* trigonal CaZn2As2(10-11) contacted by cubic rhodium silicide (100): ML-r²SCAN+rVV10 with HSE06 band edges (remark: this method failed a lab check) Schottky barrier to the conduction band 0.99 eV
* ordered GeS0.5Se0.5 [Pmc21, no. 26]: ML-HSEsol ΔEf -0.26 eV/atom
* Fe4Mg4LaC7O6 [P1, no. 1], at 300 K: ML-r²SCAN+U isotopically pure lattice thermal conductivity 6.0 W m-1 K-1
* cobalt(0001)–zirconium silicate (100) interface: ML-r²SCAN+rVV10 (remark: this method failed a lab check) ideal work of separation 1.03 J/m^2